Q: What does ML-r²SCAN give for Nb4GaSi (space group I422)?
A: The imaginary dielectric function ε2(633 nm) is 25.

Task: estimate the ML-r²SCAN result for La2WO6 (space group P321).
Answer: electron polaron coupling constant α 5